Within ML-r²SCAN, amorphous Al21.2La10.4Hf6.9O61.4 (remark: a learned potential made the glass) is found to have a static relative permittivity εr of 15.
Within ML-r²SCAN, amorphous La28Al12O60 (remark: a learned potential made the glass) is found to have a static relative permittivity εr of 21.
amorphous Hf25.8Zr4.7B3.4O66.1 was studied in ML-r²SCAN (remark: a learned potential made the glass), where its static relative permittivity εr equals 19.
Within ML-r²SCAN, amorphous antimony-selenium-sulfur (56 at.% Sb, 19 at.% Se and 25 at.% S) (remark: a learned potential made the glass) is found to have a static relative permittivity εr of 31.
amorphous Si92La8 oxynitride with 19% N was studied in ML-r²SCAN (remark: a learned potential made the glass), where its static relative permittivity εr equals 6.1.
amorphous Bi23.3Ta6Zn4.1Hf4.1O62.4 was studied in ML-r²SCAN (remark: a learned potential made the glass), where its static relative permittivity εr equals 26.
Within ML-r²SCAN, amorphous Hf63La26Si11 oxynitride with 34% N (remark: a learned potential made the glass) is found to have a static relative permittivity εr of 22.
Within ML-r²SCAN, amorphous Hf48Zr39Ba13 oxide (remark: a learned potential made the glass) is found to have a static relative permittivity εr of 19.